Values estimated by a neural network for known or invented materials:

Formula; Symmetry; Functional; Remark; Result
amorphous SiO2/HfO2 stack with an oxide layer whose cations are 75% strontium and 25% scandium; -; ML-r2SCAN; "a learned potential made the glass; this method failed a lab check; the HfO2 is largely crystalline"; Vth change -0.958 V
cubic Ag (100)/orthorhombic SrZnO2 (001); -; ML-r2SCAN+rVV10 with HSE06 band edges; this method failed a lab check; electron barrier height 0.96 eV
NaScTe2; P-421m; ML-r2SCAN; -; directionally averaged lattice thermal conductivity κ_l at 300 K for a monoisotopic composition (Peierls–Boltzmann equation, r2SCAN) 1.87 W/m-K
orthorhombic La4PdSe3; Cmcm; ML-HSE06; -; estimated band gap E_g 0.00 eV
rhombohedral LuAl3C3; R3m; ML-r2SCAN; -; shear modulus G 139 GPa
rhombohedral Rh2W6C9O4; R-3m; ML-r2SCAN; -; bulk modulus 188 GPa
RuAl(110) on MoB(112) (α-MoB structure); -; ML-r2SCAN+rVV10; this method failed a lab check; work of separation 4.39 J/m^2
cubic SrLaPd4; F-43m; ML-r2SCAN; -; plasma frequency ω_p 3.48 eV
rhombohedral CsPbAs; R3m; ML-r2SCAN+rVV10; -; average electron effective mass 0.34 m₀
CaHf0.75Zr0.25O3/Na0.5K0.5TaO3 heterojunction (substrate: SrTiO3(001)); -; an ML model of a dielectric-dependent hybrid + spin-orbit coupling; this method failed a lab check; conduction band discontinuity ΔE_c (positive if higher in K0.5Na0.5TaO3) -2.42 eV
monoclinic B9C2N9; Pm; ML-r2SCAN; -; directionally averaged lattice thermal conductivity κ_l at 300 K for a monoisotopic composition (Peierls–Boltzmann equation, r2SCAN) 238 W/m-K
Mg0.375Zn0.625O/Mg0.125Zn0.875O on GaN(0001); -; ML-HSE06 + spin-orbit coupling; this method failed a lab check; conduction band discontinuity ΔE_c (positive if higher in Mg0.125Zn0.875O) -0.36 eV
tetragonal MgMn2Te3; I4/mmm; ML-r2SCAN+rVV10; -; shear modulus G 30.2 GPa
amorphous Al63Pb30N7 oxide; -; ML-r2SCAN+rVV10; a learned potential made the glass; mass per unit volume 5.18 g cm⁻³
tetragonal RuSbO4; I41md; ML-r2SCAN; without LO-TO splitting; highest optical phonon frequency at Γ 761 cm^-1
hexagonal Mg (10-11)/cubic ZrW2 (110) interface; -; ML-r2SCAN+rVV10; this method failed a lab check; work of separation 3.05 J/m^2